Neural-network predictions for known or invented materials.

When the BaLaPbRuO6(100) surface in I-4 (from the bulk band edges) is calculated with ML-DFT-HSE06, the ionisation energy is 4.99 eV.
We ran an ML model of the study of adsorption in HSE06 (starting from r2SCAN's structures) on the (114) surface of CaTi2Ir2 in I4/mmm and found that its ΔE_ads(H2O) at the HSE06 level is -0.96 eV.
When CsEr2TaMo2O12 in C2/c is calculated with ML-PBE0 (remark: 4f levels left out), the estimated bandgap energy is 5.58 eV.
When interstitial Li in Y2MgSiO6 in P21/c is calculated with an ML model of the study of a defect (r2SCAN, against HSE06's band edges) (remark: further charges may be stable), the energy of formation of the defect with the Fermi energy at the gap centre, in the growth limit that favours it is 1.66 eV.